Rough figures, taken from calculations and perturbed at random

approximate HSE06 hybrid DFT predicts that arsenic on the silicon site in low quartz (silica) has a transition level below conduction band (+1/-1) of 2.96 eV.
approximate HSE06 hybrid DFT predicts that C on O's site next to Y on Zr's site in HfZrO4 (Pc) (an ordered alloy) (remark: the host may rearrange around C_O–Y_Zr(+3)) has a transition level below conduction band (+3/+2) of 3.06 eV.
approximate HSE06 hybrid DFT predicts that lithium on the beryllium site next to an oxygen-site vacancy in wurtzite beryllium oxide (P6_3mc) has a transition level below conduction band (+1/0) of 4.97 eV.